crystal; space group; system; theory; remark; result
Ir5Sn3; Pm-3m; (111) surface; ML-DFT-r2SCAN; -; surface energy 1.33 J/m2
BaS2; Immm; -; ML-r2SCAN and r2SCAN+rVV10; -; static dielectric constant 8.4
PrB6(111) contact on PtS2(0001), fit 2; -; -; ML-r2SCAN+rVV10 with HSE06 band edges; "this method failed a lab check; 4f levels left out"; electron barrier 0.39 eV
sodium metavanadate(010) surface; Pbcm, orthorhombic; from the bulk band edges; ML-DFT-HSE06; -; ionization energy 8.31 eV
crystalline PdAlC2 gate on amorphous HfO2, with 7 O/nm² at the interface; -; -; ML-DFT-r2SCAN; "a learned potential made the glass; this method failed a lab check"; effective work function 4.35 eV
Mg3Mn gate on amorphous SiO2; -; -; ML-DFT-r2SCAN; a learned potential made the glass; unrelaxed work of separation 1.10 J/m²
Ag(111) contact on GdScO3(110), fit 2; -; -; ML-r2SCAN+rVV10 with HSE06 band edges; "this method failed a lab check; 4f levels left out"; electron barrier 3.28 eV
MoTaMg2O6; Imm2, orthorhombic; -; ML-r2SCAN+U; -; mean electron effective mass 1.57 m_e
interface between Cu(111) and ScPO4(100); -; -; ML-r2SCAN+rVV10 with HSE06 band edges; -; electron barrier 2.10 eV
interface of Ni1−xGex (x = 0.375) with Si1−xGex (x = 0.21875) on Si(001); -; -; ML-HSE06 + spin-orbit coupling; this method failed a lab check; electron barrier from the first layer into the second -0.18 eV
monolayer WSi2N4 on Os(0001); -; -; ML-r2SCAN+rVV10; -; unrelaxed work of separation 0.45 J/m²
Nb6V2CrFe9; P31m; -; ML-DFT-r2SCAN; -; shear modulus 84 GPa